At the ML-r²SCAN+rVV10 level, orthorhombic CaTiO3(100)/cubic SrPd2(110) (remark: this method failed a lab check) shows a work of separation of 1.55 J/m².
At the ML-r²SCAN+rVV10 level, cubic HfRu(100)/orthorhombic LiC(011) (remark: this method failed a lab check) shows a work of separation of 2.20 J/m².
At the ML-r²SCAN+rVV10 level, Pa-3 SrN2O6(110) on P31c Si3N4(10-10) (remark: this method failed a lab check) shows a work of separation of 1.37 J/m².
According to ML-r²SCAN+rVV10, P63/mmc AuSn(10-11) on Pnma SrV2O6(001) (remark: this method failed a lab check) has a work of separation of 0.54 J/m².
At the ML-r²SCAN+rVV10 level, orthorhombic FeAl3Si2(001)/orthorhombic V3B4(001) (remark: this method failed a lab check) shows a work of separation of 4.45 J/m².
At the ML-r²SCAN+rVV10 level, fcc Cu(111)/cubic Ni3Ge(111) (remark: this method failed a lab check) shows a work of separation of 3.64 J/m².
According to ML-r²SCAN+rVV10, B2 NdZn(110)/cubic CaO(100) (remark: this method failed a lab check) has a work of separation of 0.86 J/m².
According to ML-r²SCAN+rVV10, fcc Cu(111)/B1 ErAs(100) (remark: this method failed a lab check) has a work of separation of 1.85 J/m².
According to ML-r²SCAN+rVV10, cubic TbNiSb(110)/cubic ErNiSb(110) (remark: this method failed a lab check) has a work of separation of 2.83 J/m².
According to ML-r²SCAN+rVV10, α-CaF2(110)/cubic KHgF3(110) (remark: this method failed a lab check) has a work of separation of 0.83 J/m².
According to ML-r²SCAN+rVV10, cubic GeTe(111)/hexagonal PrBr3(10-10) (remark: this method failed a lab check) has a work of separation of 0.20 J/m².
At the ML-r²SCAN+rVV10 level, rhombohedral MoS2(0001)/YP(110) [F-43m] (remark: this method failed a lab check) shows a work of separation of 0.41 J/m².
According to ML-r²SCAN+rVV10, tetragonal AlInAs2(100) [zincblende (110)]/monoclinic As2Se3(010), fit 2 (remark: this method failed a lab check) has a work of separation of 0.36 J/m².
At the ML-r²SCAN+rVV10 level, trigonal ZrS2(0001)/trigonal Se(10-10) (remark: this method failed a lab check) shows a work of separation of 0.22 J/m².
At the ML-r²SCAN+rVV10 level, MAX-phase Zr2InN(0001)/cubic FeSi(110) (remark: this method failed a lab check) shows a work of separation of 4.66 J/m².
At the ML-r²SCAN+rVV10 level, orthorhombic SiSe2(010)/orthorhombic Sr2PdO3(101) (remark: this method failed a lab check) shows a work of separation of 0.38 J/m².
According to ML-r²SCAN+rVV10, cubic LaNi2(111)/trigonal BaMg2Bi2(0001) (remark: this method failed a lab check) has a work of separation of 1.65 J/m².
At the ML-r²SCAN+rVV10 level, cubic CoSi(111)/γ-Ca2GeO4(101) (remark: this method failed a lab check) shows a work of separation of 1.61 J/m².
At the ML-r²SCAN+rVV10 level, cubic VN(100)/cubic LuNiSb(110) (remark: this method failed a lab check) shows a work of separation of 1.60 J/m².
At the ML-r²SCAN+rVV10 level, tetragonal Nb5Si3(110)/cubic VN(100) (remark: this method failed a lab check) shows a work of separation of 2.97 J/m².
At the ML-r²SCAN+rVV10 level, tetragonal LaOBr(001)/cuprite Cu2O(111) (remark: this method failed a lab check) shows a work of separation of 0.53 J/m².
At the ML-r²SCAN+rVV10 level, Fm-3m Cu(100) on Fm-3m Cu(111), fit 3 (remark: this method failed a lab check) shows a work of separation of 3.50 J/m².
At the ML-r²SCAN+rVV10 level, orthorhombic PdGe(101)/orthorhombic Sc2Te3(001) (remark: this method failed a lab check) shows a work of separation of 1.01 J/m².
According to ML-r²SCAN+rVV10, cubic NaCl(100)/SiO2(110) [I-42d] (remark: this method failed a lab check) has a work of separation of 0.95 J/m².
At the ML-r²SCAN+rVV10 level, bct In(101)/monoclinic MoO2(10-1) (remark: this method failed a lab check) shows a work of separation of 0.89 J/m².
According to ML-r²SCAN+rVV10, tetragonal TaO2(100)/cubic CdS(111)A (remark: this method failed a lab check) has a work of separation of 0.89 J/m².
At the ML-r²SCAN+rVV10 level, inverse perovskite Ti3AlN(100)/cubic YB6(111) (remark: this method failed a lab check) shows a work of separation of 2.95 J/m².
At the ML-r²SCAN+rVV10 level, tetragonal ZnGa2Te4(100)/tetragonal KAgO(110) (remark: this method failed a lab check) shows a work of separation of 0.20 J/m².
According to ML-r²SCAN+rVV10, tetragonal AlInP2(001) [zincblende (100)]/rhombohedral MoS2(0001) (remark: this method failed a lab check) has a work of separation of 0.39 J/m².
At the ML-r²SCAN+rVV10 level, rhombohedral RbLaO2(10-11)/cubic BaF2(111) (remark: this method failed a lab check) shows a work of separation of 0.48 J/m².
At the ML-r²SCAN+rVV10 level, cubic LaS(100)/tetragonal CuInSe2(101) (remark: this method failed a lab check) shows a work of separation of 1.27 J/m².
According to ML-r²SCAN+rVV10, Pm-3m LuPd(110) on I-4 Cu2ZnSnS4(001), fit 2 (remark: this method failed a lab check) has a work of separation of 2.48 J/m².